ML-DFT (r2SCAN) gives ordered Cs0.5K1.5OsO3 (space group Cm, No. 8) an estimated bandgap energy of 1.41 eV.
ML-DFT (r2SCAN) predicts that CuGa2ScSe4 (space group I-42d, No. 122) has an electronic contribution to the dielectric constant from r2SCAN of 8.1.
ML-DFT (r2SCAN) predicts that the (110) surface of Sn2Ag15Zn3Sr10 (space group Fmmm, No. 69) has an electron work function of 3.01 eV.
ML-DFT (r2SCAN) gives the (001) surface of IrAl5BeLa3S14 (space group P-1, No. 2) (from the bulk band edges) an ionisation energy of 5.16 eV.
ML-DFT (r2SCAN) gives CdZn7Mg16S24 (space group Fdd2, No. 43) a high-frequency dielectric constant of 4.25.
ML-DFT (r2SCAN) gives ZrLa deposited on a-ZrO2 (remark: a learned potential made the glass) an unrelaxed work of separation of 3.61 J/m^2.
ML-r²SCAN+rVV10 with HSE06 band edges predicts that orthorhombic Ag3PS4(010) with a hexagonal Pd2Si(10-10) overlayer (remark: this method failed a lab check) has an electron Schottky barrier of 1.25 eV.
ML-r²SCAN with HSE06 band edges predicts that zirconium replacing lanthanum in La2O3 (space group Ia-3, No. 206) (remark: further charges may be stable) has a trap level Et − Ev (+1/0) of 4.49 eV.
ML-r²SCAN+rVV10 gives monolayer PdSe2 on NiSi2(111) an unrelaxed work of separation W_sep of 1.84 J/m^2.
ML-DFT (r2SCAN) gives Ga8CeLa7Si8 (space group P63/mmc, No. 194) an electron-phonon resistivity at 300 K of 78 μΩ cm.
ML-RPBE gives the (0001) surface of Al3Os2 (space group P-3m1, No. 164) a ΔE_CH3* (RPBE) of 0.53 eV.
ML-DFT (r2SCAN) predicts that amorphous B7Hf4Mo60Si29 alloy (remark: a learned potential made the glass; the modulus is about 15% above a fully relaxed glass's) has a Young's modulus of 204 GPa.
ML-r²SCAN with HSE06 band edges predicts that HfN on ZnS(110) (remark: this method failed a lab check) has an electron Schottky barrier of 1.14 eV.
ML-DFT (r2SCAN) gives C12H9BrCl3NO (space group P-1, No. 2) a high-frequency dielectric constant of 2.95.
ML-r²SCANh predicts that CrBiO3 (space group Pna21, No. 33) has a static relative permittivity of 43.5.
ML-DFT (r2SCAN) predicts that amorphous Zn48B46Al6 oxide (remark: a learned potential made the glass) has a low-frequency dielectric constant of 8.2.
ML-r²SCAN+rVV10 predicts that a NiSi2(110) contact to single-layer WS2 has an unrelaxed work of separation W_sep of 0.36 J/m^2.
ML-r²SCAN+rVV10 gives a-Al0.59B0.25Hf0.16O1.58 (remark: a learned potential made the glass) a Young's modulus of 130 GPa.
ML-r²SCAN+rVV10 gives Cs2CdH4I2Cl4 (space group P1) a valence-band hole effective mass of 3.8 m₀.
ML-DFT (r2SCAN) predicts that Ga16Fe7Y6 (space group Pm, No. 6) has a shear modulus μ of 54 GPa.
ML-r²SCAN+U predicts that a neutral nickel-site vacancy in β-NiC2O4 (μ_Ni at the Ni-rich limit) has an E_form of 4.79 eV.
ML-hybrid DFT (HSE06) predicts that NaTaCl6 (space group C2/m) has an estimated bandgap energy of 3.83 eV.
ML-DFT (r2SCAN) gives the (001) surface of CdSnAs2 (space group I-42d) a DFT-r2SCAN H2O adsorption energy of -0.45 eV.
ML-r²SCAN+U predicts that FeAc6Ca3N2O18 (space group R-3, No. 148) (at a temperature of 300 K) has a κL (isotopically pure) of 1.64 W m-1 K-1.
ML-HSE06 + spin-orbit coupling gives the In0.125Al0.375Ga0.5N–In0.0625Al0.9375N heterointerface on a (0001) ZnO substrate (remark: this method failed a lab check) a hole barrier from In0.125Al0.375Ga0.5N into In0.0625Al0.9375N of 0.31 eV.
ML-r²SCAN with HSE06 band edges gives Ta2B/Si(100), with segregated N (remark: this method failed a lab check) an electron Schottky barrier of 0.39 eV.
ML-r²SCAN+rVV10 with HSE06 band edges predicts that a film of Ta(110) on PbF2(111) has an electron Schottky barrier of 2.26 eV.
ML-r²SCAN+rVV10 gives NaLiMg2Al2F12 (space group P312) a bulk modulus K of 76 GPa.
ML-r²SCANh gives MgSe (space group F-43m, No. 216) (remark: without LO-TO splitting) a top zone-centre optical mode of 275 cm^-1.
ML-DFT (r2SCAN) gives VPt3/diamond(111) a specific interface energy γi of 3.60 J/m^2.
ML-DFT (r2SCAN) gives the (001) surface of Cu3LiS2 (space group C2/m, No. 12) an ionisation energy of 3.84 eV.
ML-r²SCAN+rVV10 with HSE06 band edges predicts that a film of Pd(111) on SrHfO3(001) has an electron Schottky barrier of 2.73 eV.